Within ML-r2SCAN, tetragonal RhPtNi₇Ga₄La₃ in P4̄m2, tetragonal is found to have a spectral width of the hyperbolic regime of 0.000 eV. Within ML-r2SCAN, orthorhombic ZnRu₂ZrCa in Imm2, orthorhombic is found to have a spectral width of the hyperbolic regime of 0.000 eV. Within ML-r2SCAN, hexagonal Zn₃NiTi₂ in P6/mmm, hexagonal is found to have a spectral width of the hyperbolic regime of 0.000 eV. Within ML-r2SCAN, monoclinic Pd₃In₄La₃O₄ in C2/m, monoclinic is found to have a spectral width of the hyperbolic regime of 0.363 eV. orthorhombic Zn₉Ni₂In₃ in Immm, orthorhombic was studied in ML-r2SCAN, where its spectral width of the hyperbolic regime equals 0.000 eV. rhombohedral Ni₃₄Sc₃S₄₀ in R3̄m, rhombohedral was studied in ML-r2SCAN, where its spectral width of the hyperbolic regime equals 0.000 eV. tetragonal Cu₁₂Sc₃Ca₂BaP₁₂ in I4mm, tetragonal was studied in ML-r2SCAN, where its spectral width of the hyperbolic regime equals 0.001 eV. tetragonal Pd₄TaV in P4/mmm, tetragonal was studied in ML-r2SCAN, where its spectral width of the hyperbolic regime equals 0.000 eV. Mg8FeZn2 in C2/m was studied in ML-r2SCAN, where its spectral width of the hyperbolic regime equals 0.000 eV. monoclinic Y₃Co₂Si₅Ag₄Ge in C2/m, monoclinic was studied in ML-r2SCAN, where its spectral width of the hyperbolic regime equals 0.000 eV. Al3Ag2Ge2S3 in Amm2 was studied in ML-r2SCAN, where its spectral width of the hyperbolic regime equals 0.736 eV. Within ML-r2SCAN+rVV10, La5S4Se in C2/m is found to have a spectral width of the hyperbolic regime of 0.000 eV. Within ML-r2SCAN, monoclinic Ni₂Ba₃As₄ in C2/m, monoclinic is found to have a spectral width of the hyperbolic regime of 0.002 eV. Within ML-r2SCAN, orthorhombic Cu₅Mn₂Sc₅Zr₁₂ in Immm, orthorhombic is found to have a spectral width of the hyperbolic regime of 0.000 eV. trigonal PbGa₄AlSr₅Ba₅ in P3̄m1, trigonal was studied in ML-r2SCAN, where its spectral width of the hyperbolic regime equals 0.000 eV. trigonal Pt₂Ni₂Ba₃ in P3m1, trigonal was studied in ML-r2SCAN, where its spectral width of the hyperbolic regime equals 0.000 eV. orthorhombic AlRuY₂Si₄ in Amm2, orthorhombic was studied in ML-r2SCAN, where its spectral width of the hyperbolic regime equals 0.000 eV. Within ML-r2SCAN, NdRu2B2 in Fddd is found to have a spectral width of the hyperbolic regime of 0.000 eV. tetragonal SnNiPt₂ in I4/mmm, tetragonal was studied in ML-r2SCAN, where its spectral width of the hyperbolic regime equals 0.000 eV. Within ML-r2SCAN+rVV10, monoclinic BiSnPt₂Li in P2₁/m, monoclinic is found to have a spectral width of the hyperbolic regime of 0.000 eV. Within ML-r2SCAN, Mg5PtAu4 in P4/mmm is found to have a spectral width of the hyperbolic regime of 0.000 eV. rhombohedral GaIn₂Ca₄ in R3̄m, rhombohedral was studied in ML-r2SCAN, where its spectral width of the hyperbolic regime equals 0.000 eV. Within ML-r2SCAN, SrFeNi4 in P-6m2 is found to have a spectral width of the hyperbolic regime of 0.000 eV. rhombohedral Ga₈InHo₄TeC₃ in R3, rhombohedral was studied in ML-r2SCAN, where its spectral width of the hyperbolic regime equals 0.000 eV. CuSiGeOsRh in Immm was studied in ML-r2SCAN, where its spectral width of the hyperbolic regime equals 0.000 eV. Within ML-r2SCAN, Pt5RuGa in P4/mmm is found to have a spectral width of the hyperbolic regime of 0.000 eV. Within ML-r2SCAN, monoclinic Zn₄Pt₄Sc₃ in Cm, monoclinic is found to have a spectral width of the hyperbolic regime of 0.000 eV. monoclinic PtPd₂Ta in P2/c, monoclinic was studied in ML-r2SCAN, where its spectral width of the hyperbolic regime equals 0.000 eV. tetragonal Pd₄Pt₂Ca in P4₂/mnm, tetragonal was studied in ML-r2SCAN, where its spectral width of the hyperbolic regime equals 0.000 eV. Within ML-r2SCAN, monoclinic Pt₂Ca₃Si₄ in C2/m, monoclinic is found to have a spectral width of the hyperbolic regime of 0.214 eV. Within ML-r2SCAN, tetragonal ZnIr₅Sr₄ in P4/mmm, tetragonal is found to have a spectral width of the hyperbolic regime of 0.057 eV. orthorhombic V₂O in Cmcm, orthorhombic was studied in ML-r2SCAN, where its spectral width of the hyperbolic regime equals 0.000 eV.